Task: estimate the ML-r2SCAN+rVV10 result for Ga (010) deposited on Hf-terminated SrHfO3 (101) (orthorhombic perovskite structure) (remark: this method failed a lab check).
Answer: reversible work per unit area to separate the interface into two free surfaces 1.09 J/m²

Task: estimate the ML-r2SCAN+rVV10 result for NiAl(110) on CaTiO3(001) (orthorhombic perovskite structure) (remark: this method failed a lab check).
Answer: reversible work per unit area to separate the interface into two free surfaces 1.16 J/m²

Q: What does ML-r2SCAN+rVV10 give for Os (0001) deposited on TaN-terminated Ta2N (10−11) (ε-Fe2N structure) (remark: this method failed a lab check)?
A: The reversible work per unit area to separate the interface into two free surfaces is 3.72 J/m².

Q: What does ML-r2SCAN+rVV10 give for Al3Sc(111) on Al-ended LiAlO2(101) (γ-LiAlO2 structure) (remark: this method failed a lab check)?
A: The reversible work per unit area to separate the interface into two free surfaces is 1.65 J/m².

Q: What does ML-r2SCAN+rVV10 give for Pt (001) deposited on YF3 (001) (β-YF3 structure) (remark: this method failed a lab check)?
A: The reversible work per unit area to separate the interface into two free surfaces is 0.71 J/m².

Q: What does ML-r2SCAN+rVV10 give for Bi (0001) deposited on NbB (010) (CrB structure) (remark: this method failed a lab check)?
A: The reversible work per unit area to separate the interface into two free surfaces is 2.10 J/m².

Task: estimate the ML-r2SCAN+rVV10 result for Al (111) deposited on Mo-terminated MoC (0001) (tungsten carbide structure) (remark: this method failed a lab check).
Answer: reversible work per unit area to separate the interface into two free surfaces 3.92 J/m²

Task: estimate the ML-r2SCAN+rVV10 result for Pb (111) deposited on Y2Si2O7 (111) (thortveitite structure) (remark: this method failed a lab check).
Answer: reversible work per unit area to separate the interface into two free surfaces 0.42 J/m²

Q: What does ML-r2SCAN+rVV10 give for Bi (0001) deposited on Li2SiO3 (100) (lithium metasilicate structure) (remark: this method failed a lab check)?
A: The reversible work per unit area to separate the interface into two free surfaces is 0.22 J/m².

Q: What does ML-r2SCAN+rVV10 give for TiAl (101) deposited on Ti-terminated Ti2AlC (0001) (211 MAX structure) (remark: this method failed a lab check)?
A: The reversible work per unit area to separate the interface into two free surfaces is 4.19 J/m².

Task: estimate the ML-r2SCAN+rVV10 result for Cr (110) deposited on MoN (0001) (δ-MoN structure) (remark: this method failed a lab check).
Answer: reversible work per unit area to separate the interface into two free surfaces 4.65 J/m²

Task: estimate the ML-r2SCAN+rVV10 result for RuAl (110) deposited on Ti-terminated Ti2GaC (0001) (211 MAX structure) (remark: this method failed a lab check).
Answer: reversible work per unit area to separate the interface into two free surfaces 5.09 J/m²

Q: What does ML-r2SCAN+rVV10 give for RuAl (110) deposited on InTaO4 (010) (wolframite structure) (remark: this method failed a lab check)?
A: The reversible work per unit area to separate the interface into two free surfaces is 1.70 J/m².

Q: What does ML-r2SCAN+rVV10 give for Ir (111) deposited on La2SiO5 (100) (X1 oxyorthosilicate structure) (remark: this method failed a lab check)?
A: The reversible work per unit area to separate the interface into two free surfaces is 1.10 J/m².

Task: estimate the ML-r2SCAN+rVV10 result for Ti(0001) on BeO(10−10) (wurtzite structure) (remark: this method failed a lab check).
Answer: reversible work per unit area to separate the interface into two free surfaces 1.44 J/m²

Task: estimate the ML-r2SCAN+rVV10 result for Rh (001) deposited on MgB-terminated MgB2 (10−14) (aluminium diboride structure) (remark: this method failed a lab check).
Answer: reversible work per unit area to separate the interface into two free surfaces 4.13 J/m²

Task: estimate the ML-r2SCAN+rVV10 result for Pb (111) deposited on Li-terminated LiAlO2 (101) (γ-LiAlO2 structure) (remark: this method failed a lab check).
Answer: reversible work per unit area to separate the interface into two free surfaces 0.38 J/m²

Q: What does ML-r2SCAN+rVV10 give for CuPd(110) on KBr(001) (rock salt structure) (remark: this method failed a lab check)?
A: The reversible work per unit area to separate the interface into two free surfaces is 0.58 J/m².

Task: estimate the ML-r2SCAN+rVV10 result for Na(110) on Al2O3(100) (β-gallia structure) (remark: this method failed a lab check).
Answer: reversible work per unit area to separate the interface into two free surfaces 0.30 J/m²

Task: estimate the ML-r2SCAN+rVV10 result for Ga (010) deposited on Cu2O (111) (cuprite structure) (remark: this method failed a lab check).
Answer: reversible work per unit area to separate the interface into two free surfaces 1.73 J/m²

Q: What does ML-r2SCAN+rVV10 give for Pt3Sn (111) deposited on Si3N4 (10−10) (α-silicon nitride structure) (remark: this method failed a lab check)?
A: The reversible work per unit area to separate the interface into two free surfaces is 2.34 J/m².

Task: estimate the ML-r2SCAN+rVV10 result for Mg (0001) deposited on La2SiO5 (100) (X1 oxyorthosilicate structure) (remark: this method failed a lab check).
Answer: reversible work per unit area to separate the interface into two free surfaces 0.79 J/m²

Q: What does ML-r2SCAN+rVV10 give for Cu (001) deposited on Pt2Si (100) (ThH2 structure) (remark: this method failed a lab check)?
A: The reversible work per unit area to separate the interface into two free surfaces is 3.22 J/m².

Q: What does ML-r2SCAN+rVV10 give for Pb(111) on W-ended W2B(001) (CuAl2 structure) (remark: this method failed a lab check)?
A: The reversible work per unit area to separate the interface into two free surfaces is 2.54 J/m².

Task: estimate the ML-r2SCAN+rVV10 result for Ru(0001) on Ta-ended TaB2(0001) (aluminium diboride structure) (remark: this method failed a lab check).
Answer: reversible work per unit area to separate the interface into two free surfaces 6.18 J/m²

Task: estimate the ML-r2SCAN+rVV10 result for Ir(001) on Al2SiO5(001) (andalusite structure) (remark: this method failed a lab check).
Answer: reversible work per unit area to separate the interface into two free surfaces 1.18 J/m²

Task: estimate the ML-r2SCAN+rVV10 result for Y (0001) deposited on TiN (110) (rock salt structure) (remark: this method failed a lab check).
Answer: reversible work per unit area to separate the interface into two free surfaces 3.53 J/m²

Task: estimate the ML-r2SCAN+rVV10 result for Sn (100) deposited on CaMoO4 (001) (scheelite structure) (remark: this method failed a lab check).
Answer: reversible work per unit area to separate the interface into two free surfaces 0.33 J/m²

Task: estimate the ML-r2SCAN+rVV10 result for Ru (0001) deposited on WSi2 (110) (molybdenum disilicide structure) (remark: this method failed a lab check).
Answer: reversible work per unit area to separate the interface into two free surfaces 5.19 J/m²

Task: estimate the ML-r2SCAN+rVV10 result for Cd (0001) deposited on NbB (111) (CrB structure) (remark: this method failed a lab check).
Answer: reversible work per unit area to separate the interface into two free surfaces 2.03 J/m²

Q: What does ML-r2SCAN+rVV10 give for In (101) deposited on HfGeO4 (112) (scheelite structure) (remark: this method failed a lab check)?
A: The reversible work per unit area to separate the interface into two free surfaces is 1.27 J/m².

Task: estimate the ML-r2SCAN+rVV10 result for Ni (111) deposited on BaWO4 (001) (scheelite structure) (remark: this method failed a lab check).
Answer: reversible work per unit area to separate the interface into two free surfaces 0.79 J/m²